Approximate values from a learned model (not calculations)

| crystal | functional | remark | threshold shift [V] |
|---|---|---|---|
| amorphous SiO2/HfO2 with an oxide layer of 75% Ca and 25% Zr | ML-DFT-r2SCAN | a learned potential made the glass; this method failed a lab check; the HfO2 is largely crystalline | -0.691 |
| amorphous SiO2/HfO2 stack with an oxide layer whose cations are 75% tantalum and 25% lanthanum | ML-DFT-r2SCAN | a learned potential made the glass; this method failed a lab check; the HfO2 is largely crystalline | -0.264 |